These calculated values have been blurred a little, so none is exact

Within approximate HSE06, B on Si's site next to C on Si's site in 3C-SiC is found to have an energy lowering upon pairing, B_Si(0) + C_Si(0) → B_Si–C_Si(0) of 0.31 eV. Within approximate HSE06, a nearest-neighbor pair of interstitial hydrogen and hafnium at an indium site in bixbyite In2O3 (Ia-3) is found to have a binding energy (positive if they attract) (Hf_In(+1) + H_i(+1) → Hf_In–H_i(+2)) of -0.57 eV. One Al atom in place of a host Ga atom adjacent to the Ga monovacancy in monoclinic Ga2O3 was studied in approximate HSE06 (remark: Al_Ga–v_Ga can rearrange into a lower defect; v_Ga can rearrange into a lower defect), where its pair binding energy for a Fermi level at the conduction band's bottom equals 0.68 eV. F on O's site next to Si on Ga's site in InGaZnO4 (P2/m) (an ordered alloy) was studied in approximate HSE06, where its pair binding energy at total charge +2 equals -0.47 eV. Within approximate HSE06, Mg substituting for Ga in the first coordination shell of substitutional O on the P site in zinc-blende GaP (F-43m) is found to have a transition level above valence band (0/-1) of 1.52 eV. Within approximate HSE06, the nearest-neighbour pair of the Al-on-Zr substitution and Mg on the Hf sublattice in HfZrO4 (Pc) (an ordered alloy) (remark: Al_Zr–Mg_Hf can rearrange into a lower defect) is found to have a binding energy (Fermi level at mid-gap) of -0.19 eV. Within approximate HSE06, the Cl_S-V_S complex in zinc-blende ZnS (F-43m) (remark: the host may rearrange around Cl_S–v_S(0)) is found to have a charge-neutral pair binding energy of 1.2 eV. Within approximate HSE06, the first-neighbour pair formed by the C-on-Al substitution and the Si_Al substitutional defect in corundum (Al2O3) (remark: C_Al–Si_Al(-4) can rearrange into a lower defect; C_Al–Si_Al(-4) has rearranged away from the named sites; the host may rearrange around C_Al–Si_Al(-4); C_Al–Si_Al(-4) may not be converged; the host may rearrange around C_Al(-3)) is found to have an energy gain upon C_Al(-3) + Si_Al(-1) → C_Al–Si_Al(-4) of 3.42 eV. Within approximate HSE06, a complex of Au on the Si site and N replacing a Si atom in silicon is found to have a location of ε(+1/0) above the valence band edge of -0.21 eV. Within approximate HSE06, a complex of N on the O sublattice and the V_O defect at nearest-neighbour separation in alpha-quartz GeO2 (P3121) (remark: N_O–v_O(+1) has rearranged away from the named sites; N_O–v_O(0) has rearranged away from the named sites) is found to have a charge transition level (+1/0) below the conduction band minimum of 1.22 eV. Zr on Hf's site next to interstitial O in monoclinic HfO2 was studied in approximate HSE06, where its fixed-charge binding energy for Zr_Hf(0) + O_i(+2) → Zr_Hf–O_i(+2) equals -0.05 eV. A complex of Si substituting for B and the Si_B substitutional defect at nearest-neighbour separation in h-BN (P63/mmc) was studied in approximate HSE06, where its binding energy (positive if they attract) (between neutral defects) equals 1.29 eV. Within approximate HSE06, the C_Ga-C_Ga pair in wurtzite GaN (P63mc) is found to have a binding energy with pair and constituents neutral of 2.13 eV. The Al_Si substitutional defect adjacent to interstitial O in β-Si3N4 was studied in approximate HSE06 (remark: the host may rearrange around Al_Si–O_i(-3); the host may rearrange around O_i(-2)), where its pair binding energy for a Fermi level at the conduction band's bottom equals -1.02 eV. An interstitial H atom as a nearest neighbour of a single La atom replacing Zr in monoclinic ZrO2 was studied in approximate HSE06, where its binding energy (positive if they attract) (Fermi level at the conduction band's bottom) equals 0.08 eV. Within approximate HSE06, an extra, interstitial H atom beside Nb at a W site in bulk 2H-WSe2 is found to have a binding energy (attraction positive) for Nb_W(-1) + H_i(+1) → Nb_W–H_i(0) of 0.9 eV. Within approximate HSE06, the N_C-O_C pair in diamond is found to have a (0/-1) level measured from the valence band maximum of 5.02 eV. Within approximate HSE06, the nearest-neighbour pair of substitutional N on the O site and substitutional Al on the Y site in C-type Y2O3 is found to have a +3/+2 thermodynamic level below the CBM of 4.09 eV. Mg on the Ga sublattice next to an empty Ga lattice site in zinc-blende GaAs was studied in approximate HSE06 (remark: Mg_Ga–v_Ga(0) can rearrange into a lower defect; the host may rearrange around Mg_Ga–v_Ga(0); Mg_Ga–v_Ga can rearrange into a lower defect; v_Ga can rearrange into a lower defect), where its neutral-state association energy equals 0.63 eV. The 0 state of Fe on interstitial sites in AlN (wurtzite, unpaired electrons: 2) was studied in approximate HSE06 (remark: 2 of the search's elastic bands or relaxations gave no result, which could hide a lower path), where its diffusion barrier (within the (0 0 1) plane) equals 1.1 eV. The 0 state of interstitial Pt atoms in Ge (diamond-cubic) was studied in approximate r2SCAN, where its migration barrier (in all three dimensions) equals 0.02 eV. Within approximate r2SCAN, Cu(i), q = 0 in SiGe (F-43m) (ordered zinc-blende, unpaired electrons: 1) (remark: At the lowest form or the saddle a carrier is only weakly bound, and spreads over much of the supercell; The lowest form's or the saddle's largest moves, in the smaller cell and then in HSE06, add up to over 0.8 Å, so HSE06's value is less sure) is found to have a migration barrier (in all three dimensions) of 0.42 eV. Within approximate HSE06, a single O vacancy with the F-on-O substitution as its nearest neighbour in wurtzite ZnO is found to have a binding energy (positive if they attract) (F_O(+1) + v_O(0) → F_O–v_O(+1)) of 0.25 eV. Within approximate HSE06, a H interstitial in α-quartz SiO2 is found to have a thermodynamic charge transition level (+1/-1) from the valence band of 4.64 eV. Within approximate HSE06, interstitial Hf with charge +2 in BAs (zinc-blende) is found to have a migration barrier (in all three dimensions) of 2.48 eV. Within approximate r2SCAN, Ni_Cu bound to a nearest-neighbour Cu vacancy in Cu (Fm-3m) (fcc) is found to have a rate-limiting migration barrier (in all three dimensions) of 1.4 eV. Within approximate HSE06, the first-neighbour pair formed by the O monovacancy and a vacancy on the Ti sublattice in anatase TiO2 (I41/amd) (remark: the host may rearrange around v_O–v_Ti(0); the host may rearrange around v_Ti(0)) is found to have a neutral-state association energy of 4.99 eV. Ni atom at an interstitial site in charge state +2 in hexagonal La2O3 (unpaired electrons: 2) was studied in approximate r2SCAN (remark: The lowest form's or the saddle's largest moves, in the smaller cell and then in HSE06, add up to over 0.8 Å, so HSE06's value is less sure), where its migration barrier (within the (0 0 1) plane) equals 1.41 eV. Within approximate HSE06, Sc on Ti's site next to a vacancy of Sr in antiferrodistortive SrTiO3 (remark: sensitive to the host's soft mode; the perfect host can distort, which the reference lacks) is found to have a binding energy evaluated at mid-gap of -0.07 eV. The Si_In-Zn_In pair in zinc-blende InP was studied in approximate HSE06, where its equilibrium binding energy at the conduction band's bottom equals 0.1 eV. Within approximate HSE06, a hydrogen atom at an interstitial site in zinc-blende AlAs is found to have a location of ε(+1/-1) above the valence band edge of 1.08 eV. Within approximate HSE06, substitutional N on the O site with the Cu vacancy as its nearest neighbour in Cu2O (Pn-3m) is found to have a complex binding energy for total charge -1 of -0.15 eV.